{"compound": "KNa3Ce2Pb2S8", "space_group": "P2/m, No. 10", "method": "ML-r2SCAN+rVV10", "remark": "without LO-TO splitting", "top zone-centre optical mode [cm^-1]": 295}